Approximate values from a learned model for materials that may not exist

## SrGa3(BO3)4 (R32)
ML-HSE06 results
predicted bandgap energy: 0.0 eV

## Sn (I41/amd), dilute Cr solute
ML-r2SCAN results
heat of solution with respect to the pure elemental solute: 1.0 eV

## V2AlC on a Si(111) substrate, with W segregated at the interface
ML-r2SCAN results
interfacial energy γ: 0.4 J/m²

## non-crystalline As23Al15Sb3Se59
ML-r2SCAN+rVV10 results
remark: a learned potential made the glass
Young's modulus (Y): 21 GPa

## LaGd2AlIn2O8F2 (Pbca)
ML-r2SCAN results
static k value: 19

## La2AuSi (R3m)
ML-r2SCAN+rVV10 results
predicted bandgap energy: 0.0 eV

## K5Fe3O6 (I-42d)
ML-r2SCAN+U and HSE06 results
static k value: 10

## LaPd2SnAs (P4/nmm)
ML-r2SCAN results
plasma frequency: 4.2 eV

## Y3CSe2 (Fddd)
ML-r2SCAN results
plasma frequency: 3.3 eV

## Tc3Co (Pmm2)
ML-r2SCAN results
shear modulus of elasticity: 136 GPa

## Y2AuAs (Amm2)
ML-r2SCAN results
E_form: -1.2 eV per atom

## Rh3PtGa2Sb2 (Pm)
ML-r2SCAN+rVV10 results
predicted bandgap energy: 0.0 eV

## C22H18Br2N2O8 (C2/m)
ML-r2SCAN+rVV10 results
E_form: -0.3 eV per atom

## Y2Ni6C(111) surface (Fm-3m)
ML-r2SCAN results
work function Φ: 3.9 eV

## C23B28N2O5 (C2)
ML-r2SCAN+rVV10 results
shear modulus of elasticity: 118 GPa

## La3Mg4Zn2BiO12(111) surface (P2_1/c), from the bulk band edges
ML-r2SCAN+rVV10 results
VBM depth below vacuum: 4.8 eV